Q: What does ML-r2SCAN+rVV10 give for Zr4TiO8 (R-3m)?
A: The formation energy from the elements is -3.30 eV atom⁻¹.